## Sn4Sr3As (I4/mcm, #140)
ML-r2SCAN meta-GGA results
resistivity times mean free path along best axis: 33 ×10⁻¹⁶ Ω m²

## Sn2FeIrLa (P4/nmm, #129)
ML-r2SCAN meta-GGA results
resistivity times mean free path along best axis: 21 ×10⁻¹⁶ Ω m²

## Ca6NiAg2 (P21/c)
ML-r2SCAN meta-GGA results
resistivity times mean free path along best axis: 27 ×10⁻¹⁶ Ω m²

## Ti6Y5La (Immm, #71)
ML-r2SCAN meta-GGA results
resistivity times mean free path along best axis: 25 ×10⁻¹⁶ Ω m²

## Ca3Rh7 (C2/m, #12)
ML-r2SCAN meta-GGA results
resistivity times mean free path along best axis: 11 ×10⁻¹⁶ Ω m²

## FeIrNbTa (Pmmm, #47)
ML-r2SCAN meta-GGA results
resistivity times mean free path along best axis: 9 ×10⁻¹⁶ Ω m²

## Rh2Mg (Cm, #8)
ML-r2SCAN meta-GGA results
resistivity times mean free path along best axis: 8 ×10⁻¹⁶ Ω m²

## Ba3AsS6 (P21/m)
ML-r2SCAN+rVV10 results
resistivity times mean free path along best axis: 40 ×10⁻¹⁶ Ω m²

## Sn3Co2Ca (I4/mmm, #139)
ML-r2SCAN meta-GGA results
resistivity times mean free path along best axis: 19 ×10⁻¹⁶ Ω m²

## La4GaSSn (Cmcm, #63)
ML-r2SCAN meta-GGA results
resistivity times mean free path along best axis: 30 ×10⁻¹⁶ Ω m²

## IrCoAu2 (I4/mmm, #139)
ML-r2SCAN meta-GGA results
resistivity times mean free path along best axis: 10 ×10⁻¹⁶ Ω m²

## Ti2Si (Fddd)
ML-r2SCAN meta-GGA results
resistivity times mean free path along best axis: 14 ×10⁻¹⁶ Ω m²

## Pd3NiHf2 (P4mm, #99)
ML-r2SCAN meta-GGA results
resistivity times mean free path along best axis: 11 ×10⁻¹⁶ Ω m²

## Os3Nd2CaSi9 (P6_3/mmc, #194)
ML-r2SCAN meta-GGA results
resistivity times mean free path along best axis: 40 ×10⁻¹⁶ Ω m²

## Zn3BaF9 (P6/mmm, #191)
ML-r2SCAN meta-GGA results
resistivity times mean free path along best axis: 25 ×10⁻¹⁶ Ω m²

## Ba6Ca3Al5Rh10 (Cmcm)
ML-r2SCAN meta-GGA results
resistivity times mean free path along best axis: 27 ×10⁻¹⁶ Ω m²

## Pd4Mg8Sr (I4/mmm, #139)
ML-r2SCAN meta-GGA results
resistivity times mean free path along best axis: 12 ×10⁻¹⁶ Ω m²

## Ta12FeCr3 (P4/mmm, #123)
ML-r2SCAN meta-GGA results
resistivity times mean free path along best axis: 8 ×10⁻¹⁶ Ω m²

## Ag6YSi2 (P4/mmm, #123)
ML-r2SCAN meta-GGA results
resistivity times mean free path along best axis: 14 ×10⁻¹⁶ Ω m²

## TaGa2Al8 (Immm)
ML-r2SCAN meta-GGA results
resistivity times mean free path along best axis: 12 ×10⁻¹⁶ Ω m²

## Sn3Rh2Ni (P4/mmm, #123)
ML-r2SCAN meta-GGA results
resistivity times mean free path along best axis: 11 ×10⁻¹⁶ Ω m²

## FeY2LaSr (P4/mmm, #123)
ML-r2SCAN meta-GGA results
resistivity times mean free path along best axis: 27 ×10⁻¹⁶ Ω m²

## Al2WTa2 (P4/mbm, #127)
ML-r2SCAN meta-GGA results
resistivity times mean free path along best axis: 29 ×10⁻¹⁶ Ω m²

## Cu6In6ZrLu (P1, #1)
ML-r2SCAN meta-GGA results
resistivity times mean free path along best axis: 18 ×10⁻¹⁶ Ω m²

## Ba17As4PdRh4 (C222)
ML-r2SCAN+rVV10 results
resistivity times mean free path along best axis: 68 ×10⁻¹⁶ Ω m²

## Ni9WSi2 (P4/mmm, #123)
ML-r2SCAN meta-GGA results
resistivity times mean free path along best axis: 13 ×10⁻¹⁶ Ω m²

## U2Ta2Nb6AuSe2 (R3)
ML-r2SCAN meta-GGA results
resistivity times mean free path along best axis: 24 ×10⁻¹⁶ Ω m²

## ruthenium monosilicide (P2_1/c, #14)
ML-r2SCAN meta-GGA results
resistivity times mean free path along best axis: 15 ×10⁻¹⁶ Ω m²

## KCrP2O8 (C2/m, #12)
ML-r2SCAN+U results
resistivity times mean free path along best axis: 69 ×10⁻¹⁶ Ω m²

## Mg3Ti3Al7Ag2 (P21/c)
ML-r2SCAN meta-GGA results
resistivity times mean free path along best axis: 21 ×10⁻¹⁶ Ω m²

## WFeSr2 (R3m, #160)
ML-r2SCAN+rVV10 results
resistivity times mean free path along best axis: 20 ×10⁻¹⁶ Ω m²

## Zn5Cu2Sc (Immm, #71)
ML-r2SCAN meta-GGA results
resistivity times mean free path along best axis: 9 ×10⁻¹⁶ Ω m²